{"compound": "orthorhombic Bi₄FeAl₃O₁₂", "space_group": "No. 38", "method": "ML-HSE06", "estimated VBM–CBM gap [eV]": 3.41}
{"compound": "Sr7Nb2O12", "space_group": "R-3c", "method": "ML-HSE06", "estimated VBM–CBM gap [eV]": 4.86}
{"compound": "Ca15Zn6Sb4P2S12", "space_group": "C2/m", "method": "ML-HSE06", "estimated VBM–CBM gap [eV]": 1.22}
{"compound": "K3UTi2PtS10", "space_group": "C2/c", "method": "ML-HSE06", "estimated VBM–CBM gap [eV]": 1.80}
{"compound": "trigonal K₄Rb₈Th₃Se₄S₈", "space_group": "No. 150", "method": "ML-HSE06", "estimated VBM–CBM gap [eV]": 3.06}
{"compound": "orthorhombic AuPO₄", "space_group": "No. 65", "method": "ML-HSE06", "estimated VBM–CBM gap [eV]": 2.23}
{"compound": "monoclinic C₉H₁₁Cl₃N₆Ir", "space_group": "No. 11", "method": "ML-HSE06", "estimated VBM–CBM gap [eV]": 2.43}
{"compound": "P7As9O24", "space_group": "P1", "method": "ML-HSE06", "estimated VBM–CBM gap [eV]": 4.61}
{"compound": "orthorhombic Cs₂AgVS₄", "space_group": "No. 70", "method": "ML-GW (G0W0 from HSE06)", "estimated VBM–CBM gap [eV]": 3.37}
{"compound": "orthorhombic Hg₂HfTe₄", "space_group": "No. 74", "method": "ML-HSE06", "estimated VBM–CBM gap [eV]": 0.23}
{"compound": "orthorhombic Ba₂Zn₂₀Ag₃Pd₆", "space_group": "No. 36", "method": "ML-HSE06", "estimated VBM–CBM gap [eV]": 0.00}
{"compound": "Y4Sr3Si2N6", "space_group": "C2/m", "method": "ML-HSE06", "estimated VBM–CBM gap [eV]": 0.00}